compound & symmetry & method & result \\
\hline
ThBeAsN & P2_1 & ML-r2SCAN & high-frequency dielectric constant ε∞ 10.4 \\
Ge6AsH3 & Cmc2_1 & ML-HSEsol & high-frequency dielectric constant ε∞ 10.2 \\
Rb2CrF8 & P-43m & ML-HSE06 & high-frequency dielectric constant ε∞ 2.23 \\
Ac8Te9S3 & P-1 & ML-r2SCAN and r2SCAN+rVV10 & high-frequency dielectric constant ε∞ 7.07 \\
Sn2ZrTiO6 & I4mm & ML-r2SCANh & high-frequency dielectric constant ε∞ 5.63 \\
KNa2AgO2 & Pnnm & ML-r2SCAN & high-frequency dielectric constant ε∞ 3.32 \\
Sm4Si2O7Se3 & I4_1/amd & ML-r2SCAN & electronic dielectric permittivity εel (r2SCAN meta-GGA) 5.31 \\
GaSnGeSeS5 & P2_1/c & ML-HSE06 & high-frequency dielectric constant ε∞ 6.01 \\
Na7O2I3 & I4/mmm & ML-r2SCANh & high-frequency dielectric constant ε∞ 3.07 \\
BaY2O4 & Cmcm & ML-r2SCAN & high-frequency dielectric constant ε∞ 3.95 \\
NaLiNi(SbO4)F & P21/c & ML-HSE06 & high-frequency dielectric constant ε∞ 3.19 \\
KSb(PO4)2 & R-3 & ML-r2SCAN & electronic dielectric permittivity εel (r2SCAN meta-GGA) 2.65 \\
Cs2Pb2Se3 & I213 & ML-HSE06 & high-frequency dielectric constant ε∞ 5.68 \\
CsAg2I3 & Amm2 & ML-r2SCAN & electronic dielectric permittivity εel (r2SCAN meta-GGA) 3.91 \\
CsErS2 & R-3m & ML-r2SCAN and r2SCAN+rVV10 & high-frequency dielectric constant ε∞ 4.66 \\
K2Hf3OF12 & R-3m & ML-r2SCAN & high-frequency dielectric constant ε∞ 2.44 \\
CuAuF5 & P-1 & ML-r2SCAN+U and HSE06 & high-frequency dielectric constant ε∞ 2.81 \\
CaSb2F12 & P-1 & ML-HSE06 & high-frequency dielectric constant ε∞ 2.01 \\
Y3Ga5O12 & Ia-3d & ML-r2SCAN & electronic dielectric permittivity εel (r2SCAN meta-GGA) 3.83 \\
Ca7SiN6 & Pbcn & ML-r2SCAN & high-frequency dielectric constant ε∞ 5.33 \\
Cu2NiSnO4 & I222 & ML-r2SCAN+U and HSE06 & high-frequency dielectric constant ε∞ 4.76 \\
BaTe4O9 & C2/c & ML-r2SCAN & high-frequency dielectric constant ε∞ 4.09 \\
NaCu3Te2 & C2 & ML-r2SCAN and r2SCAN+rVV10 & high-frequency dielectric constant ε∞ 11.3 \\
CsSbSe2 & P21/c & ML-HSE06 & high-frequency dielectric constant ε∞ 6.08 \\
Sr4La7CeSO7F16 & P-1 & ML-HSE06 & high-frequency dielectric constant ε∞ 3.04 \\
LiMg2InS4 & I-4 & ML-r2SCAN & electronic dielectric permittivity εel (r2SCAN meta-GGA) 4.18 \\
Fe2Ta4O11 & P2_1 & ML-HSE06, on the structure from r2SCAN+U & HSE06 electronic dielectric constant 5.50 \\
MgV2O6 & C2/m & ML-r2SCAN+U & high-frequency dielectric constant ε∞ 4.47 \\
YSiBO5 & P3_1 & ML-r2SCAN & electronic dielectric permittivity εel (r2SCAN meta-GGA) 3.21 \\
BiCdO2Cl & P2_1/m & ML-r2SCAN & high-frequency dielectric constant ε∞ 4.40 \\
KZn2(GaO3)Br2 & R32 & ML-r2SCAN & high-frequency dielectric constant ε∞ 2.78 \\
Sr7CaRu2O12 & R32 & ML-PBEsol+U & high-frequency dielectric constant ε∞ 5.24 \\